A fitted model's guesses for materials that may not exist:

With ML-r²SCAN+rVV10, we obtain for LaLi2Na3I2Br14 (space group P3, No. 143) a conduction-band effective mass of 3 m0. Calculations on the AlSb0.1875P0.8125/GaP heterojunction, coherently strained to (001)-oriented AlAs0.625P0.375 with ML-HSE06 + SOC (remark: this method failed a lab check) yield a CBM of GaP relative to AlP0.8125Sb0.1875 of 0.3 eV. Calculations on amorphous aluminum magnesium oxynitride (Al0.7Mg0.3O1.213N0.091) with ML-r²SCAN+rVV10 (remark: a learned potential made the glass) yield a formation energy relative to the pure elements of -3.0 eV per atom. With ML-r2SCAN, we obtain for Mg3Hf8Na2N12 (space group P4_2mc, No. 105) a K_0 of 198 GPa. With ML-RPBE, we obtain for the (001) surface of Mg3NbRh4 (space group Pmmm) an E_ad of C using RPBE of 2.3 eV. With ML-HSE06, we obtain for Mg on Ga's site in GaAlSb2 (space group P-4m2) (remark: further charges may be stable) a charge-state transition level (0/-1) referenced to the VBM of 0.0 eV. With ML-r²SCAN+rVV10, we obtain for Sc9Sb5O5 (space group P4/n, No. 85) a K_0 of 94 GPa. Calculations on monolayer PbI2 on Ni(100) with ML-r²SCAN+rVV10 with HSE06 band edges (remark: this method failed a lab check) yield a φ_Bn of 1.0 eV. Calculations on amorphous ZrO2 with an AuMn metal gate with ML-r2SCAN (remark: a learned potential made the glass; this method failed a lab check) yield an effective work function (EWF) of 4.5 eV. Calculations on NiNaCl3 (space group P6_3/mmc, No. 194) with ML-r²SCAN+U and HSE06 yield an electronic dielectric constant of 3.0. With ML-r2SCAN, we obtain for Be4VZr(11-22) (space group P6/mmm, No. 191) a surface energy of 2.4 J/m^2. Calculations on Hg3AuCl8 (space group P-1, No. 2) with ML-r²SCAN+rVV10 yield a K_0 of 17 GPa.